| formula | symmetry | theory | shear modulus G [GPa] |
|---|---|---|---|
| Ce5Sn3 | Fmmm | ML-DFT-r2SCAN | 28.1 |
| As₂O₂S | C2/m, no. 12 | ML-r2SCAN+rVV10 | 15.7 |
| Ba4MgPd | F-43m | ML-DFT-r2SCAN | 7.1 |
| Ta₅Mo₅S₂ | Immm, no. 71 | ML-r2SCAN+rVV10 | 87 |
| Hf₃Zr₂ScZn₃ | P2₁/m, no. 11 | ML-DFT-r2SCAN | 48.1 |
| Hf₅Si₃ | Cc, no. 9 | ML-DFT-PBEsol | 89 |
| KGaBr₄ | Pn3̄, no. 201 | ML-r2SCAN+rVV10 | 5.7 |
| AcCuSb₂ | P4/nmm, no. 129 | ML-DFT-r2SCAN | 30.9 |
| SrBiO₂I | Immm, no. 71 | ML-r2SCAN+rVV10 | 21.3 |
| Ta₂Re₄Bi₂Te₄O₃ | P1, no. 1 | ML-r2SCAN+rVV10 | 32.2 |
| Ba8Bi6TeO9 | Pm | ML-r2SCAN+rVV10 | 17.7 |
| Fe5O4S | P63/mmc | ML-DFT-r2SCAN | 51 |